CaO7P2V in #2 was studied in ML-r2SCAN+U and HSE06, where its clamped-ion dielectric permittivity ε(∞) equals 2.84.
Within ML-r2SCAN, ClCs8F7H16Zn8 in #1 is found to have a clamped-ion dielectric permittivity ε(∞) of 2.67.
Ge2HfO8Ti in #174 was studied in ML-r2SCANh, where its clamped-ion dielectric permittivity ε(∞) equals 3.92.
F9K3PdZn2 in #164 was studied in ML-HSE06, where its clamped-ion dielectric permittivity ε(∞) equals 2.42.
Ca2CuZn2As3 in P63/mmc was studied in ML-HSE06, where its clamped-ion dielectric permittivity ε(∞) equals 10.4.
Ba2TiPoO6 in R3m was studied in ML-HSE06, where its clamped-ion dielectric permittivity ε(∞) equals 5.05.
BiF13O3Sn7 in #225 was studied in ML-r2SCAN, where its clamped-ion permittivity ε_∞ computed with the r2SCAN functional equals 3.63.
Cd3SiO5 in P4/nmm was studied in ML-r2SCAN, where its clamped-ion dielectric permittivity ε(∞) equals 4.06.
Within ML-r2SCAN, LiO8ScW2 in #15 is found to have a clamped-ion permittivity ε_∞ computed with the r2SCAN functional of 4.47.
Within ML-r2SCAN, Ga2H8Mg in #164 is found to have a clamped-ion dielectric permittivity ε(∞) of 3.03.
BMg2NiO5 in #55 was studied in ML-HSE06, where its clamped-ion dielectric permittivity ε(∞) equals 4.27.
Within ML-r2SCAN+U and HSE06, LiCd2In2AgF12 in P4/m is found to have a clamped-ion dielectric permittivity ε(∞) of 2.38.
Within ML-r2SCAN and HSE06, Bi2BrO4Y in #123 is found to have a clamped-ion dielectric permittivity ε(∞) of 5.07.
Within ML-r2SCAN, Ba4O9V2 in #165 is found to have a clamped-ion dielectric permittivity ε(∞) of 4.42.
Within ML-HSE06, Ba3IrNdO9Ru in #186 is found to have a clamped-ion dielectric permittivity ε(∞) of 5.54.
As2GeSr2 in #14 was studied in ML-r2SCAN and r2SCAN+rVV10, where its clamped-ion dielectric permittivity ε(∞) equals 9.9.
Within ML-HSE06, Be8O14Pb2TiZr in #216 is found to have a clamped-ion dielectric permittivity ε(∞) of 4.19.
Tl2PuCl6 in C2/m was studied in ML-HSE06, on the structure from r2SCAN+rVV10, where its ion-clamped dielectric constant from the HSE06 hybrid functional equals 3.71.
MgSiAs2 in C222 was studied in ML-r2SCAN, where its clamped-ion permittivity ε_∞ computed with the r2SCAN functional equals 8.8.
Within ML-r2SCAN, Ba4In4O10Sn3Te6 in #1 is found to have a clamped-ion permittivity ε_∞ computed with the r2SCAN functional of 5.71.
Within ML-HSE06, on the structure from r2SCAN, FeInO6Te in #163 is found to have a clamped-ion dielectric permittivity ε(∞) of 4.27.
Within ML-r2SCAN, As12BaCs11LaZr5 in #1 is found to have a clamped-ion dielectric permittivity ε(∞) of 6.24.
Within ML-r2SCAN, Na2LiNbO4 in P2/c is found to have a clamped-ion dielectric permittivity ε(∞) of 3.47.
Within ML-HSE06, Ag3Br6Cd2Cl22Li3Te3 in #2 is found to have a clamped-ion dielectric permittivity ε(∞) of 3.77.
Within ML-HSE06, ScV12Mo2O21 in P1 is found to have a clamped-ion dielectric permittivity ε(∞) of 7.17.
Within ML-r2SCAN, GaO6PaSr2 in #14 is found to have a clamped-ion permittivity ε_∞ computed with the r2SCAN functional of 4.06.
CaYLuO4 in R-3m was studied in ML-r2SCAN, where its clamped-ion dielectric permittivity ε(∞) equals 3.72.
B14LiSiTe in #7 was studied in ML-HSE06, where its clamped-ion dielectric permittivity ε(∞) equals 7.75.
Within ML-r2SCAN, Ge2S7Zn3 in #36 is found to have a clamped-ion permittivity ε_∞ computed with the r2SCAN functional of 5.72.
O14P4RaV2 in #2 was studied in ML-r2SCAN+U and HSE06, where its clamped-ion dielectric permittivity ε(∞) equals 2.86.
As2CaNiO7 in #44 was studied in ML-HSE06, where its clamped-ion dielectric permittivity ε(∞) equals 3.20.
Within ML-r2SCAN, Nd2O7Si2 in #14 is found to have a clamped-ion dielectric permittivity ε(∞) of 3.29.